# Approximate values from a learned model (not first-principles results)

[ML-DFT-r2SCAN] MoMn2N9 (P-3m1): resistivity–mean free path product along the best axis = 27.3 ×10⁻¹⁶ Ω m²